SrNi2As4 (Immm) by ML-r²SCAN => states at Fermi level 0.290 per eV per atom
tetragonal Ba$_{19}$Zn$_3$Ga$_{13}$ (#123) by ML-r²SCAN => reflectance (450 nm) 54.2 %